| Compound | Space group | Case | Theory | Remark | Result |
|---|---|---|---|---|---|
| PdCoFeTl$_{2}$Cl$_{10}$ | P1 | - | ML-r²SCAN+U+rVV10 | - | hole effective mass 3.0 m0 |
| NbSe$_{2}$/1L SnS$_{2}$ contact | - | - | ML-r²SCAN+rVV10 with HSE06 band edges | this method failed a lab check | E$_{c}$ − E$_{F}$ at the interface 0.8 eV |
| a-Sb$_{0.49}$Te$_{0.21}$S$_{0.3}$ | - | - | ML-r²SCAN with HSE06's shift | a learned potential made the glass; this method failed a lab check | predicted optical band gap (Tauc) 0.8 eV |
| FeAs$_{2}$ (001) on top of CuInSe$_{2}$ (101) | - | - | ML-r²SCAN+rVV10 with HSE06 band edges | - | hole barrier from FeAs$_{2}$ into CuInSe$_{2}$ 0.1 eV |
| MoSi$_{2}$ (110)/1L MoSSe (Se side down) contact | - | - | ML-r²SCAN+rVV10 | - | rigid work of separation 0.8 J/m² |
| BeMgB$_{4}$O$_{8}$ | C222$_{1}$ | - | ML-r²SCAN+U and HSE06 | - | optical dielectric constant 2.8 |
| YIrPO6 | Pna21 | (310) surface | an ML model of the study of adsorption in HSE06+D4 (starting from r²SCAN's structures) | - | adsorption energy E$_{ads}$ of H$_{2}$O calculated using HSE06 with the D4 dispersion correction -1.9 eV |
| Ga2ReO5 | I4/m | (101) surface | an ML model of the study of adsorption in HSE06 (starting from r²SCAN+rVV10's structures) | - | E$_{ads}$(S) from HSE06 0.2 eV |
| KBr (001)–Tl (0001) interface | - | - | ML-r²SCAN+rVV10 with HSE06 band edges | - | E$_{c}$ − E$_{F}$ at the interface 2.1 eV |
| In$_{2}$SiS | I-42d | Au on the In site | ML-r²SCAN with HSE06 band edges | further charges may be stable | (+1/0) defect level above the top of the valence band 0.3 eV |
| Ga/InGaP$_{2}$ (001) Schottky junction | - | - | ML-r2SCAN | - | energy per unit interface area 0.4 J/m² |
| CaO$_{2}$F$_{16}$As$_{2}$ | P-1 | - | ML-r²SCAN+rVV10 | - | K$_{0}$ 14 GPa |
| Al$_{2}$Cu$_{7}$Sr$_{3}$ | R-3m | - | ML-r2SCAN | - | predicted bandgap 0.0 eV |
| Ni$_{2}$YLaO$_{7}$ | Imma | - | ML-r²SCAN+U | without LO-TO splitting | top zone-centre optical mode 685 cm^-1 |
| K4Cd2SiGe | Amm2 | - | ML-r2SCAN | - | predicted bandgap 0.3 eV |
| ZrSi/ZnO (0001) Schottky junction | - | - | ML-r²SCAN with HSE06 band edges | this method failed a lab check | E$_{c}$ − E$_{F}$ at the interface -0.8 eV |
| Sc$_{2}$CuMg$_{2}$LiTe$_{2}$O$_{12}$ (0 0 1) | P-1 | - | ML-r²SCAN+U | - | E$_{vac}$ − E$_{VBM}$ 4.9 eV |
| amorphous SiO$_{2}$/HfO$_{2}$ with a mixed-oxide dipole layer (50% Na, 50% Sn) | - | - | ML-r2SCAN | a learned potential made the glass; this method failed a lab check; the HfO2 is largely crystalline | threshold voltage shift -0.84 V |
| Hf8SiN5 | I4/mmm | - | ML-r2SCAN | - | shear modulus of elasticity 97 GPa |
| ReSnO$_{4}$Br | Pmn2$_{1}$ | - | ML-r²SCAN+rVV10 | - | electron effective mass m* 4 m0 |
| RuCr$_{4}$Co | F-43m | - | ML-r2SCAN | - | plasma frequency 4.0 eV |
| S5H5CsClN3O3 | P21212 | H vacancy | ML-HSE06 | further charges may be stable | (0/-1) defect level above the top of the valence band 1.6 eV |
| MgZnSe2 | P3m1 | Sc on Mg's site | ML-r²SCAN+rVV10 with HSE06 band edges | further charges may be stable | (+1/0) defect level above the top of the valence band 2.6 eV |
| Ga$_{0.75}$Al$_{0.25}$Sb/AlSb$_{0.8125}$As$_{0.1875}$ heterojunction, pseudomorphic on In$_{0.75}$Al$_{0.25}$As(001) | - | - | ML-HSE06 + spin-orbit coupling | this method failed a lab check | electron barrier from Al$_{0.25}$Ga$_{0.75}$Sb into AlAs$_{0.1875}$Sb$_{0.8125}$ 0.0 eV |